Machine-learning estimates, not calculations

cubic FeCo(110) grown on cubic perovskite RbGeI₃(110)
functional: surrogate r2SCAN+rVV10
remark: this method failed a lab check: work of separation
ideal work of separation (W_sep): 1.53 J/m^2

cubic LaRh₂(100) grown on cubic LaNi₂(100)
functional: surrogate r2SCAN+rVV10
ideal work of separation (W_sep): 3.69 J/m^2

film of Rh(111) on Nb₂C(0001) (anti-CdI2 structure)
functional: surrogate r2SCAN+rVV10
remark: this method has passed no lab check, and failed one on pairs that react
separation work: 6.01 J/m^2

P-4m2 Ga2AsP(001) [zincblende (100)] on Fm-3m Li2Te(111)
functional: surrogate r2SCAN+rVV10
ideal work of separation (W_sep): 0.63 J/m^2

I4/mmm TiAl3(112) on I4/mcm Ta5Si3(101)
functional: surrogate r2SCAN+rVV10
ideal work of separation (W_sep): 3.67 J/m^2

cubic ZrRu(110) grown on tetragonal TmOI(001)
functional: surrogate r2SCAN+rVV10
remark: this method failed a lab check: work of separation
ideal work of separation (W_sep): 0.97 J/m^2

tetragonal Hf₃Te₂(001) grown on cubic BeSe(100)
functional: surrogate r2SCAN+rVV10
remark: this method failed a lab check: work of separation
ideal work of separation (W_sep): 0.45 J/m^2

P42/mnm MoO2(100) on I4/mmm NbGa3(001)
functional: surrogate r2SCAN+rVV10
ideal work of separation (W_sep): 1.99 J/m^2

tetragonal AgLaOS(102) grown on orthorhombic BaNb₂O₆(021)
functional: surrogate r2SCAN+rVV10
ideal work of separation (W_sep): 0.7 J/m^2

bct In(001) grown on tetragonal Ga₂Te₅(101)
functional: surrogate r2SCAN+rVV10
remark: this method failed a lab check: work of separation
ideal work of separation (W_sep): 0.67 J/m^2

rhombohedral NaInS₂(10-14) grown on orthorhombic AgCuS(010)
functional: surrogate r2SCAN+rVV10
ideal work of separation (W_sep): 0.57 J/m^2

α-GaGeTe(0001) grown on cubic Na₂S(111)
functional: surrogate r2SCAN+rVV10
ideal work of separation (W_sep): 0.22 J/m^2

β-Ta₂N(10-10) grown on cubic TaIr₃(110)
functional: surrogate r2SCAN+rVV10
ideal work of separation (W_sep): 4.99 J/m^2

trigonal Ti₃O(0001) grown on monoclinic ZrS₃(001)
functional: surrogate r2SCAN+rVV10
remark: this method failed a lab check: work of separation
ideal work of separation (W_sep): 4.36 J/m^2

rhombohedral YOF(01-12) grown on hexagonal BN(0001)
functional: surrogate r2SCAN+rVV10
ideal work of separation (W_sep): 0.34 J/m^2

I41md NbP(103) on Cmcm LaRh(010)
functional: surrogate r2SCAN+rVV10
ideal work of separation (W_sep): 2.14 J/m^2

full-Heusler Co₂MnGe(100) grown on rhombohedral NaInSe₂(10-14)
functional: surrogate r2SCAN+rVV10
remark: this method failed a lab check: work of separation
ideal work of separation (W_sep): 1.87 J/m^2

hexagonal AuSn(0001) grown on orthorhombic Fe₃C(010)
functional: surrogate r2SCAN+rVV10
ideal work of separation (W_sep): 3.18 J/m^2

orthorhombic perovskite SrNbO₃(010) grown on cubic NaCl(100)
functional: surrogate r2SCAN+rVV10
remark: this method failed a lab check: work of separation
ideal work of separation (W_sep): 1.13 J/m^2

body-centered cubic Ta(100) grown on orthorhombic SrHfO₃(010)
functional: surrogate r2SCAN+rVV10
remark: this method failed a lab check: work of separation
ideal work of separation (W_sep): 1.84 J/m^2

Aea2 Si2CN4(100) on P-421m AgYTe2(001)
functional: surrogate r2SCAN+rVV10
ideal work of separation (W_sep): 0.81 J/m^2

trigonal CdAs₂O₆(10-10) grown on SiO₂(001) [I-42d]
functional: surrogate r2SCAN+rVV10
ideal work of separation (W_sep): 2.82 J/m^2

Cmcm CaTi2O4(021) on Pmc21 InGaN2(100) [wurtzite (11-20)]
functional: surrogate r2SCAN+rVV10
remark: this method failed a lab check: work of separation
ideal work of separation (W_sep): 2.86 J/m^2

hexagonal V₂AlC(0001) grown on cubic CdSe(111)A
functional: surrogate r2SCAN+rVV10
remark: this method failed a lab check: work of separation
ideal work of separation (W_sep): 2.53 J/m^2